Compound; Symmetry; Case; Theory; Remark; Result
glassy Ta2O5-BaO-B2O3-Y2O3 (26.1 mol% BaO, 11.3 mol% B2O3 and 9.6 mol% Y2O3, balance Ta2O5); -; -; ML-r2SCAN+rVV10; a learned potential made the glass; ρ 6.7 g cm⁻³
CdPb2O5; Cmcm; -; ML-r2SCAN+U and HSE06; -; electronic contribution to the dielectric constant 4.8
tetragonal NaCuTe; P4/nmm; interstitial sodium (Na_i); ML-r2SCAN with HSE06 band edges; further charges may be stable; (0/1−) charge transition level above the VBM 1.7 eV
glassy Sc2O3-Ga2O3-Ta2O5 (35 mol% Ga2O3 and 29 mol% Ta2O5, balance Sc2O3); -; -; an ML model of a learned potential; -; ρ 5.3 g cm⁻³
TmHfTaO6; P21/c; -; ML-HSE06; -; static ε_r 20
P-3m1 Pr2O2S(01-11) on P42/mnm SnO2(100); -; -; ML-r2SCAN+rVV10; this method failed a lab check; ideal work of separation 0.9 J m⁻²
In0.6875Al0.3125As0.25Sb0.75/MgTe0.125Se0.875 heterostructure, pseudomorphic on InP(001); -; -; ML-HSE06+SOC; this method failed a lab check; valence band offset ΔE_v (positive if lower in MgSe0.875Te0.125) 2.2 eV
glassy Zr57N25C18 (density 2.785 g/cm³); -; -; ML-r2SCAN+rVV10; a learned potential made the glass; formation energy per atom (E_form) -0.9 eV atom⁻¹